Estimates, from a fitted model

Table. ML-estimated elastic modulus [GPa].
Sc₂Zr₃, 90
ZrCu2H4, 110
Fe₆InSiC₄ (space group P6₃/mmc, #194), 250
Eu₂SeI₂, 36
VCo6N2, 220
Nb₁.₄₂Co₁₁.₅₈, 230
BaCaGe, 45
Ni4Sb6.1Si5.9, 120